Estimates for ideal, clean interfaces

surrogate r2SCAN+rVV10 predicts that ruthenium(10-10) deposited on cubic gallium nitride (110) (remark: this method failed a lab check: work of separation) has a work per unit area to separate the interface into two free surfaces of 2.7 J m-2.
surrogate r2SCAN+rVV10 predicts that Fm-3m YB12(100) on Fm-3m LaBi(100) has a work per unit area to separate the interface into two free surfaces of 1.6 J m-2.